Estimated by a model fitted to DFT

At the estimated HSE06 level, Sr on La's site next to interstitial C in hexagonal La2O3 [P-3m1] (remark: shallow levels aren't counted) shows a (-/3-) thermodynamic transition level above the valence band edge of 3.8 eV.